compound & symmetry & case & functional & remark & result \\
\hline
K$_{0.5}$Na$_{0.5}$Ta$_{0.75}$Nb$_{0.25}$O$_3$/Sr$_{0.5}$Pb$_{0.5}$TiO$_3$ heterojunction on a (001) K$_{0.5}$Ag$_{0.5}$NbO$_3$ substrate & - & - & an ML model of a dielectric-dependent hybrid + spin-orbit coupling & this method failed a lab check & electron barrier from the first layer into the second 0.08 eV \\
monoclinic YTa$_3$N$_6$ (yttrium tantalum nitride) & P2$_1$/m & - & ML-HSE06 & - & electronic permittivity 10.3 \\
cubic niobium & Im$\bar{3}$m & dilute Rh impurity & ML-r2SCAN & - & heat of solution from its element -1.41 eV \\
amorphous In$_{0.5}$Sn$_{0.36}$Ge$_{0.14}$O$_{1.75}$ & - & - & ML-r2SCAN+rVV10 & a learned potential made the glass & formation energy -1.77 eV/atom \\
hexagonal titanium & P6$_3$/mmc & dilute Sb impurity & ML-r2SCAN & - & heat of solution from its element -1.33 eV \\
monoclinic Ba$_2$CdBr$_6$ (barium cadmium bromide) & P2$_1$/c & - & ML-r2SCAN+U+rVV10 & - & estimated band gap 3.91 eV \\
amorphous SiAlO$_x$N$_y$ (Si:Al = 53:47, O:N = 70:30) & - & - & an ML model of a learned potential & - & density 2.75 g/cm³ \\
monoclinic Sc$_4$Hf$_4$C$_7$ (scandium hafnium carbide) & P2/m & (021) facet & ML-r2SCAN & - & work function 3.78 eV \\
monoclinic ReZn$_{16}$P$_7$N$_{24}$ & Pm & - & ML-HSE06 & - & estimated band gap 1.62 eV \\
monoclinic K$_2$Sc$_2$TiS$_6$ (potassium scandium titanium sulfide) & C2/m & (131) facet & ML-r2SCAN+rVV10 & - & surface energy 0.46 J/m² \\
Y4Sc2Ga5Co & Cmmm & - & ML-r2SCAN & - & estimated band gap 0.00 eV \\
trigonal Hf$_2$V$_4$Bi$_3$S$_{12}$ (hafnium vanadium bismuth sulfide) & P$\bar{3}$m1 & - & ML-HSE06 & - & estimated band gap 0.03 eV \\